| formula | symmetry | functional | mean electron effective mass [m_e] |
|---|---|---|---|
| Mn3CoCu4O8 | C2/m | ML-r2SCAN+U | 1.3 |